Machine-learning estimates, not calculations

| Compound | Symmetry | Case | Method | Remark | Result |
|---|---|---|---|---|---|
| zinc oxide (ZnO) | - | pair made of a sodium substitutional on zinc and a phosphorus substitutional on oxygen (NaZn–PO) | ML-predicted HSE06 | shallow levels aren't counted | charge-state transition level (+5/+6) under the CBM 2.46 eV |
| tetragonal strontium titanate | - | pair made of a cadmium substitutional on titanium and a sodium substitutional on titanium (CdTi–NaTi) | ML-HSE06 | shallow levels aren't counted | charge-state transition level (−1/0) under the CBM 2.93 eV |
| zircon (ZrSiO4) | - | pair made of a germanium substitutional on zirconium and a phosphorus substitutional on silicon (GeZr–PSi) | ML-estimated HSE06 | shallow levels aren't counted | charge-state transition level (−3/−1) under the CBM 0.47 eV |
| 2H-tungsten diselenide | P63/mmc | pair made of a nitrogen substitutional on selenium and a fluorine interstitial (N_Se–F_i) | ML-estimated HSE06 | shallow levels aren't counted | charge-state transition level (−2/−1) under the CBM 0.72 eV |
| ordered Hf0.5Zr0.5O2 | Pc | pair made of a sodium substitutional on hafnium and a hafnium vacancy (NaHf–VHf), compositionally ordered alloy | ML-HSE06 | shallow levels aren't counted | charge-state transition level (−7/−5) under the CBM 2.98 eV |
| β-gallium oxide | - | pair made of a lithium substitutional on gallium and a gallium vacancy (LiGa–VGa) | ML-estimated HSE06 | shallow levels aren't counted | charge-state transition level (−2/−1) under the CBM 2.12 eV |
| gallium phosphide (GaP) | - | pair made of a sodium substitutional on gallium and a nitrogen interstitial (Na_Ga–N_i) | ML-HSE06 | shallow levels aren't counted | charge-state transition level (−2/−1) under the CBM 0.87 eV |
| indium phosphide (InP) | - | pair made of a germanium substitutional on indium and a fluorine interstitial (Ge_In–F_i) | surrogate HSE06 | shallow levels aren't counted | charge-state transition level (0/+2) under the CBM 1.32 eV |
| carbon (C) | Fd-3m | pair made of silver on a lattice site and germanium on a lattice site (AgC–GeC) | estimated HSE06 | shallow levels aren't counted | charge-state transition level (0/+1) under the CBM 4.14 eV |
| ferroelectric orthorhombic hafnium oxide | - | pair made of a tungsten substitutional on hafnium and a tungsten substitutional on hafnium (WHf–WHf) | surrogate HSE06 | shallow levels aren't counted | charge-state transition level (−4/−2) under the CBM 0.9 eV |
| ceria (CeO2) | Fm-3m | Li on Ce's site next to Na on Ce's site | estimated HSE06 | shallow levels aren't counted | charge-state transition level (−2/−1) under the CBM 2.36 eV |
| aluminum nitride (AlN) | - | pair made of an antimony substitutional on aluminum and a carbon interstitial (Sb_Al–C_i) | ML-estimated HSE06 | shallow levels aren't counted | charge-state transition level (+2/+3) under the CBM 4.74 eV |
| 2H-tungsten disulfide | P63/mmc | pair made of a hafnium substitutional on tungsten and a strontium substitutional on tungsten (HfW–SrW) | ML-HSE06 | shallow levels aren't counted | charge-state transition level (−1/0) under the CBM 1.22 eV |
| rutile germanium dioxide | - | pair made of a manganese substitutional on germanium and an oxygen vacancy (MnGe–VO) | surrogate HSE06 | shallow levels aren't counted | charge-state transition level (+1/+2) under the CBM 2.43 eV |
| 4H-silicon carbide | - | pair made of a germanium substitutional on silicon and an iron interstitial (Ge_Si–Fe_i) | ML-HSE06 | shallow levels aren't counted | charge-state transition level (0/+1) under the CBM 1.08 eV |
| m-zirconia | - | pair made of a barium substitutional on zirconium and a calcium substitutional on zirconium (BaZr–CaZr) | surrogate HSE06 | shallow levels aren't counted | charge-state transition level (−2/0) under the CBM 3.68 eV |